Estimates, from a fitted model

# ML-estimated thermal conductivity κ [W/(m K)]; ML-estimated average atomic volume [Å³]; ML-estimated Debye temperature [K]; ML-estimated highest phonon frequency [cm⁻¹]
Li3NbS3.9Se0.1 is 1.98, 20.8, 282, 490
ZrAsIr is 5.4, 16.68, 316, 250
Al0.97B0.03N is 37.2, 10.28, 958, 810
TbSrSO is 16.0, 19.46, 314, 410
MgGe0.06Si0.94N2Dy0.02O0.03 is 13.4, 10.88, 842, 990
Ag9Mg3S8Tl is 0.276, 20.4, 190, 350
BaHo2Si3O10 is 1.80, 13.49, 420, 1100
NaP4IO6 is 2.81, 17.35, 276, 1200
CuSbS is 2.63, 22.1, 255, 330
KSeF5 is 0.86, 16.50, 202, 620
SrCuSe2 is 3.67, 23.4, 225, 210
Nb2Ge3S3 is 13.3, 17.46, 383, 380
LiGaGe3S8 is 1.53, 22.6, 278, 490
Cs5Bi2PtCl13 is 0.304, 32.6, 136, 320
K2Se2S3O12 is 1.35, 15.16, 247, 1200
Mg2O is 59, 12.89, 621, 420
NbGeTe3 is 1.19, 27.1, 201, 280
LiAlS2 is 10.4, 19.69, 420, 470
Lu2Se3 is 3.08, 27.0, 216, 200
monoclinic Ti0.4Zr0.6O2 (C2/m) is 3.66, 12.73, 552, 820
Ba2YGaS5 is 1.08, 25.8, 270, 410
Ce2Te3O12 is 3.02, 14.01, 353, 820
Ti4SiSe4 is 1.43, 18.78, 348, 390
Nb4SiS8 is 2.26, 18.72, 362, 490